{"formula": "Zn₅Rh₆Hf", "sg": "#65", "xc": "ML-hybrid DFT (HSE06)", "predicted band gap [eV]": 0.0}
{"formula": "perovskite TaCeN₃", "sg": "#62", "xc": "ML-hybrid DFT (HSE06)", "predicted band gap [eV]": 1.3}
{"formula": "Mo₃CaSe₄", "sg": "#2", "xc": "ML-hybrid DFT (HSE06)", "predicted band gap [eV]": 1.6}
{"formula": "Br₂₆H₃₇ClO₆SSi", "sg": "#1", "xc": "ML-hybrid DFT (HSE06)", "predicted band gap [eV]": 3.6}
{"formula": "Mn₃ZnCaGe₅O₁₅", "sg": "#2", "xc": "ML-hybrid DFT (HSE06)", "predicted band gap [eV]": 2.6}
{"formula": "FeTl₂SiSe₄", "sg": "#31", "xc": "ML-hybrid DFT (HSE06)", "predicted band gap [eV]": 1.8}
{"formula": "BaPF₆Cl", "sg": "#160", "xc": "ML-hybrid DFT (HSE06)", "predicted band gap [eV]": 7.1}
{"formula": "VSc₂MgO₆", "sg": "#1", "xc": "ML-hybrid DFT (HSE06)", "predicted band gap [eV]": 2.9}
{"formula": "NpPaCs₂N₄", "sg": "#10", "xc": "ML-hybrid DFT (HSE06)", "predicted band gap [eV]": 1.8}
{"formula": "Na2Co(CN)4·3H2O", "sg": "P-1", "xc": "ML-hybrid DFT (HSE06)", "predicted band gap [eV]": 4.0}
{"formula": "BeSiSbP", "sg": "#9", "xc": "ML-DD-r²SCANH with spin-orbit coupling", "predicted band gap [eV]": 1.2}
{"formula": "S₅N₄", "sg": "#82", "xc": "ML-hybrid DFT (HSE06)", "predicted band gap [eV]": 2.9}
{"formula": "Ac₂NaOF₅", "sg": "#119", "xc": "ML-hybrid DFT (HSE06)", "predicted band gap [eV]": 6.0}
{"formula": "Mn2CoSnO6", "sg": "Pbcm", "xc": "ML-hybrid DFT (HSE06)", "predicted band gap [eV]": 1.8}
{"formula": "InMg₂GeTe₂S₂", "sg": "#12", "xc": "ML-hybrid DFT (HSE06)", "predicted band gap [eV]": 0.1}
{"formula": "NiSbP", "sg": "#35", "xc": "ML-hybrid DFT (HSE06)", "predicted band gap [eV]": 0.0}